Rough figures, taken from calculations and perturbed at random.

When the gallium–tungsten complex (Ga_Zn–W_In) in monoclinic InGaZnO4 (P2/m, ordered mixed crystal) (remark: Ga_Zn–W_In(+4) may not be converged) is treated with approximate HSE06, the ε(4+/3+) − E_v is about 1.87 eV.
If you need the ε(+/0) − E_v for the indium–magnesium complex (In_Ga–Mg_Ga) in monoclinic Ga2O3, approximate PBE0 gives about 1.7 eV.
Within the approximate PBE0 approximation, the ε(4+/3+) − E_v for the nitrogen–silicon complex (N_O–Si_Sc) in cubic Sc2O3 takes the value about 1.6 eV.
The entry for N on O's site next to N on O's site in monoclinic HfO2 (P21/c) records the approximate r2SCAN ε(3+/2+) − E_v as 1.57 eV.
The ε(0/-) − E_v for the magnesium–vacancy complex (Mg_Ga–V_Ga) in GaP (remark: Mg_Ga–v_Ga(0) can rearrange into a lower defect; Mg_Ga–v_Ga(-1) can rearrange into a lower defect; Mg_Ga–v_Ga can rearrange into a lower defect), according to approximate r2SCAN, is -0.10 eV.
Evaluating the ε(0/-) − E_v for P on Si's site next to a vacancy of Si in 3C-SiC (F-43m) (remark: P_Si–v_Si can rearrange into a lower defect) with approximate r2SCAN gives about 2.0 eV.
Approximate HSE06 | S on O's site next to Ti on Hf's site in monoclinic HfO2 (P21/c) | ε(4+/2+) − E_v | 1.1 eV
For P on Te's site next to interstitial H in ZnTe (F-43m), we find the approximate HSE06 ε(0/2-) − E_v to be 1.57 eV.
For a system consisting of the calcium–fluorine complex (Ca_Hf–F_i) in m-HfO2 (remark: Ca_Hf–F_i(-1) can rearrange into a lower defect; the host may rearrange around Ca_Hf–F_i(-1); Ca_Hf–F_i can rearrange into a lower defect), the approximate r2SCAN ε(-/3-) − E_v is 1.04 eV.
For the zirconium–vacancy complex (Zr_Hf–V_Hf) in o-HfO2 (Pca21) (remark: Zr_Hf–v_Hf(-4) may not be converged; Zr_Hf–v_Hf can rearrange into a lower defect), approximate HSE06 gives the ε(2-/4-) − E_v as 1.70 eV.
Note on the yttrium–yttrium complex (Y_Hf–Y_Hf) in monoclinic HfO2 (P21/c) (remark: the host may rearrange around Y_Hf–Y_Hf(+1)): ε(+/0) − E_v with approximate HSE06 is about 0.16 eV.
This section concerns Zn on Si's site next to interstitial Fe in diamond cubic Si (Fd-3m), whose ε(0/-) − E_v in approximate r2SCAN is 0.6 eV.
Result for the nitrogen–tin complex (N_O–Sn_Si) in quartz (SiO2) (P3221) (remark: the host may rearrange around N_O–Sn_Si(+2)), approximate HSE06 level, ε(2+/+) − E_v: 1.29 eV.
Going by approximate r2SCAN, the ε(2+/0) − E_v for the magnesium–vacancy complex (Mg_Hf–V_O) in monoclinic ordered Hf0.5Zr0.5O2 (Pc, ordered mixed crystal) (remark: the host may rearrange around Mg_Hf–v_O(+2); a lower state of Mg_Hf–v_O(+2) may be missing) should be about 0.38 eV.
